Machine-learning estimates, not calculations

Q: What does ML-estimated r²SCAN+rVV10 give for P-3m1 Ag2BaS2(0001) on Pnma Sb2S3(100)?
A: The work of interfacial separation is 0.4 J m-2.

Task: estimate the ML-estimated r²SCAN+rVV10 result for a film of K(110) [Im-3m] on Nb(110) [Im-3m].
Answer: work of interfacial separation 0.8 J m-2

Task: estimate the ML-estimated r²SCAN+rVV10 result for a film of CaF2(110) [Fm-3m] on BiAlO3(11-20) [R3c].
Answer: work of interfacial separation 1.2 J m-2

Task: estimate the ML-estimated r²SCAN+rVV10 result for Rh(111) on NbSi2(0001) (C40 structure) (remark: this method has passed no lab check, and failed one on pairs that react).
Answer: work of separation (WoS) 5 J m-2

Task: estimate the ML-estimated r²SCAN+rVV10 result for a film of NiSi2(110) [Fm-3m] on TiO2(110) [P4_2/mnm] (remark: this method failed a lab check: work of separation).
Answer: work of interfacial separation 0.8 J m-2

Q: What does ML-estimated r²SCAN+rVV10 give for a film of NbN(10-12) [P-6m2] on Li(111) [Im-3m]?
A: The work of interfacial separation is 2.8 J m-2.

Q: What does ML-estimated r²SCAN+rVV10 give for a film of WN(10-10) [P-6m2] on TaSi2(0001) [P6_422]?
A: The work of interfacial separation is 2.4 J m-2.

Q: What does ML-estimated r²SCAN+rVV10 give for a film of Ir(110) [Fm-3m] on Ge(111) [Fd-3m] (remark: this method failed a lab check: work of separation)?
A: The work of interfacial separation is 3.6 J m-2.